* Nb impurity in Al at T = 400 K: ML-DFT (r2SCAN) free energy of segregation to grain boundaries -0.39 eV
* rhombohedral ordered GeTe0.25S0.75 (R3m): ML-r2SCAN+rVV10 (remark: without LO-TO splitting) top optical phonon 280 cm⁻¹
* Gd3Ti4Co2B3O6 (I-4m2), (100) surface: ML-DFT (r2SCAN) surface energy 1.69 J/m²
* BaPbS2 (P21/c): ML-r2SCAN+rVV10 shear modulus 16.0 GPa
* orthorhombic Ce2 Ga2 Ni1 Pd1 (Pnma): ML-DFT (r2SCAN) shear modulus 27.0 GPa
* monoclinic Ce1 Ge6 Hf1 Ni9 (P2/m), neutral vacant germanium site, Ge-rich: ML-DFT (r2SCAN) defect formation energy 1.59 eV
* trigonal Se (selenium) (P3121), interstitial hydrogen atom: ML-hybrid DFT (HSE06) (remark: further charges may be stable) transition level above valence band (0/-1) 0.91 eV
* hexagonal Ge3 N8 Sc40 Si21 (P63/mcm): ML-DFT (r2SCAN) plasma frequency 1.47 eV
* a-Ge–Si–Te (21 at.% Ge, 25 at.% Si and 54 at.% Te): ML-r2SCAN+rVV10 (remark: a learned potential made the glass) formation energy 0.06 eV/atom
* cubic Fe1 Ga1 Ir1 Ti1 (F-43m): ML-DFT (r2SCAN) (remark: without LO-TO splitting) top optical phonon 269 cm⁻¹
* trigonal Be1 Ga1 In1 S6 Si1 (P31): ML-DFT (r2SCAN) predicted band gap 2.64 eV
* triclinic Sc3 Zn4 Zr1 (P-1): ML-DFT (r2SCAN) plasma frequency 2.72 eV
* TaC on AlGaN2(10-10): ML-r2SCAN with HSE06 band edges (remark: this method failed a lab check) electron barrier 1.46 eV
* tetragonal Mg1 Pd9 Zr2 (P4/mmm): ML-r2SCAN, quasi-harmonic to first order mean linear thermal expansion at 300 K by r2SCAN 11.4 10⁻⁶/K
* hexagonal AlBO3 (aluminum orthoborate) (P6322), (10-10)-oriented surface, from the bulk band edges: ML-hybrid DFT (HSE06) ionization potential 9.10 eV
* KLiO2 (Pmmn), O vacancy, in the growth that favours it most: ML-r2SCAN with HSE06 band edges (remark: further charges may be stable) formation energy with Fermi level in mid gap 0.50 eV
* MgTe2O5 (110)/MgTe (11-20): ML-r2SCAN+rVV10 with HSE06 band edges valence offset (film less substrate) -0.85 eV
* ZnMoSO6 (P21212): ML-DFT (r2SCAN) electronic permittivity by r2SCAN 3.75
* tetragonal Ge3 Rh1 Y1 (I4mm): ML-DFT (r2SCAN) energy of formation -0.65 eV per atom
* rhombohedral Ge2 K6 Pd1 (R-3m): ML-DFT (r2SCAN) predicted band gap 0.00 eV
* triclinic Ca9 Li1 O10 (P-1), neutral vacant oxygen site, O-rich: ML-DFT (r2SCAN) defect formation energy 0.85 eV
* rhombohedral Ba1 Sb2 Sc2 (R-3m), (0001)-oriented surface: ML-r2SCAN+rVV10 work function 2.26 eV
* tetragonal Ba1 Cl4 Zn1 (P4/nmm): ML-r2SCAN+rVV10 mean electron mass 0.50 electron masses
* Mn3Zn6AgPt18 (P63): ML-DFT (r2SCAN) energy of formation -0.45 eV per atom
* tetragonal Al3 As2 Cu1 Se2 (P-4m2), indium substitutional on aluminum: ML-hybrid DFT (HSE06) (remark: further charges may be stable) transition level above valence band (0/-1) 2.00 eV
* a-HfNbYLaOx (Hf:Nb:Y:La = 55:25:10:10): ML-r2SCAN+rVV10 (remark: a learned potential made the glass) formation energy -3.54 eV/atom
* monoclinic Co2 Cu1 Se4 (C2/m), (001)-oriented surface: ML-DFT (r2SCAN) work function 5.10 eV
* Sn5OS9 (P-4), (100) surface: ML-DFT (r2SCAN) ionization potential 6.42 eV
* crystalline W3Nb on amorphous HfO2: ML-DFT (r2SCAN) (remark: a learned potential made the glass; this method failed a lab check) effective work function 3.87 eV
* amorphous Si88Zn12 oxide: ML-r2SCAN with HSE06's shift (remark: a learned potential made the glass; this method failed a lab check) predicted Tauc gap 5.83 eV
* CaAl9ZrO15(GdO3) (P63/m): ML-DFT (r2SCAN) hole mass 5.1 m_e
* amorphous Sn0.9B0.1O1.42N0.35/1L MoTe2 interface: ML-r2SCAN with hybrid band edges (remark: a learned potential made the glass; this method failed a lab check) electron barrier -0.58 eV